Estimates from a network trained on simulations for real and hypothetical materials (not first-principles results).

Fe₄Cu₉Pt₃Au₈ (P3̄m1, no. 164) by ML-r2SCAN meta-GGA -> ΔE_f -0.1 eV atom⁻¹
yttrium fluoride (P6₃/m, no. 176) by ML-rev-vdW-DF2 -> ΔE_f -3.9 eV atom⁻¹
ScZnGaP2S (Pmn21) by ML-HSE06 hybrid DFT -> ΔE_f -1.0 eV atom⁻¹
VIrSi (F4̄3m, no. 216) by ML-r2SCAN meta-GGA -> ΔE_f -0.7 eV atom⁻¹
Ga₂Ag₂₇SbPd₆ (C2/m, no. 12) by ML-r2SCAN meta-GGA -> ΔE_f -0.1 eV atom⁻¹
NaBi₂RhSe₆ (R3, no. 146) by ML-r2SCAN meta-GGA -> ΔE_f -0.5 eV atom⁻¹
NaPb₂YCl₈ (P2/m, no. 10) by ML-r2SCAN+rVV10 -> ΔE_f -1.9 eV atom⁻¹
Sc₅BiSe₅ (C2/m, no. 12) by ML-r2SCAN+rVV10 -> ΔE_f -1.7 eV atom⁻¹
Sr₃Ag₂Sc₉ (Immm, no. 71) by ML-r2SCAN meta-GGA -> ΔE_f 0.1 eV atom⁻¹
NaMgSb (P4/nmm) by ML-r2SCAN+rVV10 -> ΔE_f -0.6 eV atom⁻¹
ScS₂Se (P2₁/m, no. 11) by ML-r2SCAN+D4 -> ΔE_f -1.3 eV atom⁻¹
Ti₄Mo₂Cu₃C₃ (Pmn2₁, no. 31) by ML-r2SCAN meta-GGA -> ΔE_f -0.4 eV atom⁻¹